Surrogate-model predictions

Compound & Functional & Remark & Work of separation [J m⁻²] \\
\hline
Pb(001) on MoSi2(001) (molybdenum disilicide structure) & ML-estimated r2SCAN+rVV10 & this method has passed no lab check, and failed one on pairs that react & 1.4 \\
Tc(10$\bar{1}$0) (P6$_3$/mmc)/NbN(100) (Fm$\bar{3}$m) interface & ML-estimated r2SCAN+rVV10 & - & 3.3 \\